Machine-learning estimates, not calculations

[surrogate r2SCAN+rVV10] Im-3m K(100) grown on P6₃/mmc Pm(0001): work of separation = 0.54 J/m²